Estimated by a model fitted to DFT

With ML-r2SCAN+rVV10, we obtain for orthorhombic FeAl3Si2(110) on cubic LaMg2(110) a work of separation of 2.4 J/m².
Calculations on hexagonal Os(0001) on tetragonal Cu2HgGeS4(103) with ML-r2SCAN+rVV10 (remark: this method failed a lab check: work of separation) yield a work of separation of 2.9 J/m².
Calculations on cubic TiC(100) on cubic LaMg(100) with ML-r2SCAN+rVV10 yield a work of separation of 2.2 J/m².
With ML-r2SCAN+rVV10, we obtain for R-3m PdCoO2(0001) on P42/mbc SeO2(100) (remark: this method failed a lab check: work of separation) a work of separation of 1.8 J/m².
With ML-r2SCAN+rVV10, we obtain for cubic LuMg(110) on hexagonal LaGa2(10-11) a work of separation of 2.1 J/m².
Calculations on Hf(0001) on top of LaInO3(010) with ML-r2SCAN+rVV10 (remark: this method failed a lab check: a work of adhesion's change between two substrates) yield a work of separation of 4.4 J/m².
With ML-r2SCAN+rVV10, we obtain for cubic FeNi3(100) on hexagonal Sc2O2S(0001) (remark: this method failed a lab check: work of separation) a work of separation of 1.7 J/m².
With ML-r2SCAN+rVV10, we obtain for cubic Bi2Ru2O7(111) on hexagonal ZnS(0001)A (remark: this method failed a lab check: work of separation) a work of separation of 1.3 J/m².
Calculations on K(110) on ScB2(10−11) (aluminium diboride structure) with ML-r2SCAN+rVV10 (remark: this method has passed no lab check, and failed one on pairs that react) yield a work of separation of 0.9 J/m².
Calculations on orthorhombic MoO3(100) on cubic SiGe(110) with ML-r2SCAN+rVV10 yield a work of separation of 1.4 J/m².
With ML-r2SCAN+rVV10, we obtain for cubic NaI(100) on tetragonal Ba2PbO4(110) a work of separation of 0.5 J/m².
Calculations on Pm-3m MgPd(110) on P6/mmm ThIr5(11-21) with ML-r2SCAN+rVV10 yield a work of separation of 3.2 J/m².
Calculations on cubic Ir(100) on rhombohedral Pd20Te7(01-12) with ML-r2SCAN+rVV10 yield a work of separation of 3.7 J/m².
Calculations on I4/mmm MoSi2(101) on Pm-3m CsPbBr3(100) with ML-r2SCAN+rVV10 (remark: this method failed a lab check: work of separation) yield a work of separation of 0.7 J/m².
With ML-r2SCAN+rVV10, we obtain for Pbam Ru5Si3(110) on P-3m1 Co2AlSi2(01-11) a work of separation of 4.5 J/m².
Calculations on orthorhombic NaAlF4(010) on tetragonal KrF2(112) with ML-r2SCAN+rVV10 yield a work of separation of 0.2 J/m².